Estimates, from a fitted model

For each compound: ML-estimated C11 [GPa]; ML-estimated Vickers hardness H_V [GPa]; ML-estimated formation enthalpy [eV per atom]; ML-estimated Debye temperature [K]
Sc4NaIO9 192, 7.8, -2.96, 483
NaSm3F10 142, 2.89, -4.18, 353
Dy0.99Pr0.01 73, 0.447, -0.05, 182
InGa3P4 [F-43m, no. 216] 124, 7.5, -0.48, 397
GdVSe4 86, 2.15, -1.22, 204
Co1.96Mn1.03Sn0.9999B0.0101 228, 5.8, -0.17, 376
Mo3Sb6.4Te0.6 185, 4.64, -0.13, 284
Rb3NaCr2O8 56, 2.03, -2.07, 271
Ir0.7Pt0.3 [P6_3/mmc, no. 194] 537, 1.71, 0.03, 358
AuPO2 64, 3.53, -1.41, 201
Al3H2CN5 141, 6.7, -0.83, 623
F2 6.3, 0.52, -0.22, 157
Tm3Ir 106, 2.69, -0.65, 171
Rb9SrTl3BrF19 51, 1.25, -2.66, 196
Ni3Ag4Te5 90, 1.30, -0.16, 169
Ti3Si6.4Te0.6 259, 10.4, -0.56, 603
Cs3BaOsBr9 20.3, 0.84, -1.63, 111
TaCu3Cl7F4 40.1, 2.09, -1.51, 190
RbCaCl3 [P63/mmc] 47.6, 0.438, -2.61, 222
NAsO4 47.2, 1.99, -0.68, 258
VCoNi 272, 3.11, -0.15, 477
Mn0.1Ni0.9 253, 1.86, -0.09, 447
F10Fe2MnSn 106, 2.83, -2.61, 349